Predictions of a model fitted to DFT for real and hypothetical materials (not first-principles results)

glassy Hf₀.₁₂Sb₀.₁₇Se₀.₇₁; ML-r2SCAN+rVV10 (remark: a learned potential made the glass); formation energy -0.46 eV atom⁻¹
glassy SiLaZrOxNy (Si:La:Zr = 45:42:13, O:N = 61:39); ML-r2SCAN+rVV10 (remark: a learned potential made the glass); formation energy -2.65 eV atom⁻¹
non-crystalline Fe₀.₈₅B₀.₀₉P₀.₀₆; ML-r²SCAN (remark: a learned potential made the glass); formation energy 0.03 eV atom⁻¹
glassy Hf₀.₈₉W₀.₀₆Ti₀.₀₅O₂.₀₆; ML-r2SCAN+rVV10 (remark: a learned potential made the glass); formation energy -3.58 eV atom⁻¹
non-crystalline Fe₀.₆₅Co₀.₂₈B₀.₀₇; ML-r²SCAN (remark: a learned potential made the glass); formation energy 0.06 eV atom⁻¹
glassy LaZrOxNy (La:Zr = 88:12, O:N = 61:39); ML-r2SCAN+rVV10 (remark: a learned potential made the glass); formation energy -2.75 eV atom⁻¹
glassy W₀.₃₅Zn₀.₂₃Ge₀.₂₂Si₀.₂O₂.₁₂; ML-r2SCAN+rVV10 (remark: a learned potential made the glass); formation energy -2.16 eV atom⁻¹
non-crystalline Fe₀.₅₇Nb₀.₁₉Co₀.₁₆W₀.₀₈; ML-r²SCAN (remark: a learned potential made the glass); formation energy 0.17 eV atom⁻¹
glassy Sb₀.₀₄P₀.₀₄Te₀.₂₈S₀.₆₄; ML-r2SCAN+rVV10 (remark: a learned potential made the glass); formation energy 0.06 eV atom⁻¹
amorphous Hf52P23Ga15Al10 oxide; ML-r2SCAN+rVV10 (remark: a learned potential made the glass); formation energy -3.15 eV atom⁻¹
glassy Ta₀.₆₇Ti₀.₂₄Nb₀.₀₉O₂.₃₈; ML-r2SCAN+rVV10 (remark: a learned potential made the glass); formation energy -3.07 eV atom⁻¹
glassy SiCaBYOxNy (Si:Ca:B:Y = 53:23:16:8, O:N = 52:48); ML-r2SCAN+rVV10 (remark: a learned potential made the glass); formation energy -2.17 eV atom⁻¹
glassy Ga₀.₅₂Ge₀.₄₈O₁.₇₄; ML-r2SCAN+rVV10 (remark: a learned potential made the glass); formation energy -1.84 eV atom⁻¹
glassy Si₀.₂₄C₀.₅₂O₀.₂₄ (2.133 g/cm3); ML-r2SCAN+rVV10 (remark: a learned potential made the glass); formation energy -0.48 eV atom⁻¹
glassy SiLaAlOxNy (Si:La:Al = 86:9:5, O:N = 83:17); ML-r2SCAN+rVV10 (remark: a learned potential made the glass); formation energy -2.67 eV atom⁻¹
amorphous Y51Nb49 oxide; ML-r2SCAN+rVV10 (remark: a learned potential made the glass); formation energy -3.38 eV atom⁻¹